According to ML-r2SCAN meta-GGA, the V<sub>N</sub><sup>×</sup> defect in Mg<sub>9</sub>C<sub>3</sub>N<sub>2</sub> (Pnnm, orthorhombic) (N-rich growth conditions) has an energy of formation of 3.45 eV.